Machine-learning estimates, not calculations

Q: What does surrogate HSE06 give for Al on Hf's site next to interstitial Cr in monoclinic HfO2 (space group P21/c)?
A: The pair binding energy (positive = bound) for Fermi level at the conduction band minimum is 0.14 eV.